ML estimates for possibly hypothetical materials.

- TaN(110)/single-layer Bi₂Te₃ junction: ML-r2SCAN+rVV10 with HSE06 band edges (remark: this method failed a lab check) n-type barrier height -0.68 eV
- NbSe₂/single-layer SnSe₂ junction: ML-r2SCAN+rVV10 with HSE06 band edges (remark: this method failed a lab check) n-type barrier height 0.61 eV
- monolayer α-In2Se3 (tetrahedral In down) on Au(110): ML-r2SCAN+rVV10 with HSE06 band edges (remark: this method failed a lab check) n-type barrier height 0.31 eV
- Fe(110)/single-layer Bi₂Se₃ junction: ML-r2SCAN+rVV10 with HSE06 band edges (remark: this method failed a lab check) n-type barrier height -0.59 eV
- monolayer phosphorene on Ni(100): ML-r2SCAN+rVV10 with HSE06 band edges (remark: this method failed a lab check) n-type barrier height 0.52 eV
- monolayer MoSe2 on 1T-TaSe2: ML-r2SCAN+rVV10 with HSE06 band edges (remark: this method failed a lab check) n-type barrier height 1.13 eV
- Pt(111)/single-layer TiS₃ junction: ML-r2SCAN+rVV10 with HSE06 band edges (remark: this method failed a lab check) n-type barrier height 0.24 eV
- Pt(100)/single-layer BiOI junction: ML-r2SCAN+rVV10 with HSE06 band edges (remark: this method failed a lab check) n-type barrier height -0.25 eV